# Neural-network predictions

According to ML-r2SCAN+rVV10, Rb9Ga4As7 [C2/m] (temperature: 300) has a mean lattice thermal conductivity with one isotope of each element at 300 K by the Boltzmann equation in r2SCAN of 0.42 W/(m K).
According to ML-r2SCAN meta-GGA, Cu$_2$InAlS$_4$ [I$\bar{4}$, No. 82] has a mean lattice thermal conductivity with one isotope of each element at 300 K by the Boltzmann equation in r2SCAN of 6.2 W/(m K).
According to ML-r2SCAN+rVV10, BeCdTeS [Ibca, No. 73] (temperature: 300) has a mean lattice thermal conductivity with one isotope of each element at 300 K by the Boltzmann equation in r2SCAN of 5.0 W/(m K).
According to ML-r2SCAN meta-GGA, GeNb$_2$O$_6$ [C2/c, No. 15] (calculated at 300 K) has an isotopically pure lattice thermal conductivity of 3.4 W/(m K).
According to ML-r2SCAN+rVV10, BaAl$_5$GaCuAuSe$_{11}$ [P1, No. 1] (calculated at 300 K) has an isotopically pure lattice thermal conductivity of 0.49 W/(m K).
At the ML-r2SCAN+U level, SrZnVGaO$_5$ [C2, No. 5] (calculated at 300 K) shows an isotopically pure lattice thermal conductivity of 3.9 W/(m K).
At the ML-r2SCAN meta-GGA level, Be$_2$Al$_2$Te$_3$SO [Pna2$_1$, No. 33] shows a mean lattice thermal conductivity with one isotope of each element at 300 K by the Boltzmann equation in r2SCAN of 9.6 W/(m K).
At the ML-r2SCAN meta-GGA level, TiFe$_4$Si$_3$ [P4/mmm, No. 123] (calculated at 300 K) shows an isotopically pure lattice thermal conductivity of 51 W/(m K).
At the ML-r2SCAN+U level, AgEuO2 [P2/c] (at 300 K) shows an isotopically pure lattice thermal conductivity of 5.8 W/(m K).
According to ML-r2SCAN+rVV10, Ca$_2$TeSe [Pmmn, No. 59] (calculated at 300 K) has an isotopically pure lattice thermal conductivity of 7.4 W/(m K).
According to ML-r2SCAN meta-GGA, Sr$_2$MgS$_3$ [P2$_1$/c, No. 14] has a mean lattice thermal conductivity with one isotope of each element at 300 K by the Boltzmann equation in r2SCAN of 2.17 W/(m K).
According to ML-r2SCAN+rVV10, TiGeTe$_4$ [Cmc2$_1$, No. 36] has a mean lattice thermal conductivity with one isotope of each element at 300 K by the Boltzmann equation in r2SCAN of 3.4 W/(m K).
According to ML-r2SCAN+rVV10, vacancy-ordered double perovskite cesium titanium iodide (temperature: 300) has a mean lattice thermal conductivity with one isotope of each element at 300 K by the Boltzmann equation in r2SCAN of 0.39 W/(m K).
According to ML-r2SCAN+rVV10, TaOF$_3$ [R32, No. 155] (calculated at 300 K) has an isotopically pure lattice thermal conductivity of 3.13 W/(m K).
At the ML-r2SCAN+U level, V$_2$Zn$_2$Ni$_3$SnO$_{11}$ [P6$_3$/mmc, No. 194] (calculated at 300 K) shows an isotopically pure lattice thermal conductivity of 9.3 W/(m K).
At the ML-r2SCAN+rVV10 level, NaZnAs [P4/nmm] shows a mean lattice thermal conductivity with one isotope of each element at 300 K by the Boltzmann equation in r2SCAN of 2.86 W/(m K).
At the ML-r2SCAN meta-GGA level, La2Mo3O12 [I-4m2] (temperature: 300) shows a mean lattice thermal conductivity with one isotope of each element at 300 K by the Boltzmann equation in r2SCAN of 1.75 W/(m K).
According to ML-r2SCAN meta-GGA, LaBO$_3$ [P2$_1$/m, No. 11] (calculated at 300 K) has an isotopically pure lattice thermal conductivity of 2.26 W/(m K).
According to ML-r2SCAN meta-GGA, RbSb [P212121] (temperature: 300) has a mean lattice thermal conductivity with one isotope of each element at 300 K by the Boltzmann equation in r2SCAN of 0.38 W/(m K).
At the ML-r2SCAN meta-GGA level, Mg6NbO8 [P1] (at 300 K) shows an isotopically pure lattice thermal conductivity of 7.9 W/(m K).
According to ML-r2SCAN+rVV10, AgCdGaTe$_3$ [C222$_1$, No. 20] (temperature: 300) has a mean lattice thermal conductivity with one isotope of each element at 300 K by the Boltzmann equation in r2SCAN of 1.46 W/(m K).
According to ML-r2SCAN meta-GGA, TlGa$_2$AgO$_4$ [Cm, No. 8] (calculated at 300 K) has an isotopically pure lattice thermal conductivity of 1.37 W/(m K).
According to ML-r2SCAN meta-GGA, Ca$_3$Zn$_2$Co$_2$Ge$_2$O$_{12}$ [P$\bar{1}$, No. 2] (temperature: 300) has a mean lattice thermal conductivity with one isotope of each element at 300 K by the Boltzmann equation in r2SCAN of 4.0 W/(m K).
According to ML-r2SCAN meta-GGA, PtGeS [Pca2$_1$, No. 29] (calculated at 300 K) has an isotopically pure lattice thermal conductivity of 23.8 W/(m K).
According to ML-r2SCAN meta-GGA, Ni$_2$MgCaSe$_4$ [I$\bar{4}$, No. 82] has a mean lattice thermal conductivity with one isotope of each element at 300 K by the Boltzmann equation in r2SCAN of 1.53 W/(m K).
At the ML-r2SCAN+rVV10 level, Mg$_2$CdZn$_2$Se$_5$ [C2, No. 5] (temperature: 300) shows a mean lattice thermal conductivity with one isotope of each element at 300 K by the Boltzmann equation in r2SCAN of 6.7 W/(m K).
At the ML-r2SCAN+rVV10 level, Ba$_2$CaGa$_2$P$_4$ [C2/m, No. 12] (calculated at 300 K) shows an isotopically pure lattice thermal conductivity of 3.02 W/(m K).
At the ML-r2SCAN+rVV10 level, Mg$_2$Ge$_2$As$_3$P [C2, No. 5] shows a mean lattice thermal conductivity with one isotope of each element at 300 K by the Boltzmann equation in r2SCAN of 14.6 W/(m K).
At the ML-r2SCAN meta-GGA level, GaAl$_4$As$_5$ [I$\bar{4}$, No. 82] shows a mean lattice thermal conductivity with one isotope of each element at 300 K by the Boltzmann equation in r2SCAN of 47 W/(m K).
At the ML-r2SCAN meta-GGA level, Al4C3 [R-3m] (temperature: 300) shows a mean lattice thermal conductivity with one isotope of each element at 300 K by the Boltzmann equation in r2SCAN of 30.4 W/(m K).
At the ML-r2SCAN+rVV10 level, MoHfS$_3$Cl [P1, No. 1] (temperature: 300) shows a mean lattice thermal conductivity with one isotope of each element at 300 K by the Boltzmann equation in r2SCAN of 7.6 W/(m K).
At the ML-r2SCAN meta-GGA level, Li$_2$SO$_4$ [R$\bar{3}$, No. 148] (calculated at 300 K) shows an isotopically pure lattice thermal conductivity of 4.6 W/(m K).